{"compound": "Ba2ZnS2F2", "space_group": "P-4m2", "system": "at 300 kelvin", "method": "ML-r²SCAN", "κ_lat without phonon-isotope scattering [W/mK]": 3.9}
{"compound": "BaC4O9", "space_group": "P321", "method": "ML-r²SCAN", "isotope-pure κph at T = 300 K, averaged over directions (BTE, r2SCAN) [W/mK]": 1.21}
{"compound": "Zn3Ga2Se6", "space_group": "R3", "system": "at 300 kelvin", "method": "ML-r²SCAN", "κ_lat without phonon-isotope scattering [W/mK]": 6.3}
{"compound": "Hf3N4", "space_group": "C2/m", "system": "at 300 K", "method": "ML-r²SCAN", "κ_lat without phonon-isotope scattering [W/mK]": 13.2}
{"compound": "Cs6Rb4Au5I25", "space_group": "P4/n", "system": "at 300 kelvin", "method": "ML-r2SCAN+rVV10", "κ_lat without phonon-isotope scattering [W/mK]": 0.240}
{"compound": "Ba4TiN4", "space_group": "P-1", "system": "at 300 kelvin", "method": "ML-r²SCAN", "κ_lat without phonon-isotope scattering [W/mK]": 1.01}
{"compound": "Ba3Sc2Se6", "space_group": "I4/mmm", "system": "at 300 kelvin", "method": "ML-r2SCAN+rVV10", "κ_lat without phonon-isotope scattering [W/mK]": 1.49}
{"compound": "LiErMo2O8", "space_group": "P2/c", "system": "at 300 K", "method": "ML-r²SCAN", "κ_lat without phonon-isotope scattering [W/mK]": 1.57}
{"compound": "Ba2ZnSb2", "space_group": "Ibam", "system": "at 300 kelvin", "method": "ML-r2SCAN+rVV10", "κ_lat without phonon-isotope scattering [W/mK]": 1.67}
{"compound": "Au2B2Se3S", "space_group": "C2", "method": "ML-r2SCAN+rVV10", "isotope-pure κph at T = 300 K, averaged over directions (BTE, r2SCAN) [W/mK]": 1.40}
{"compound": "MnAsTe3", "space_group": "P21/c", "system": "at 300 kelvin", "method": "ML-r2SCAN+rVV10", "κ_lat without phonon-isotope scattering [W/mK]": 0.93}
{"compound": "MgBe2S3", "space_group": "C2", "system": "at 300 kelvin", "method": "ML-r2SCAN+rVV10", "κ_lat without phonon-isotope scattering [W/mK]": 22.1}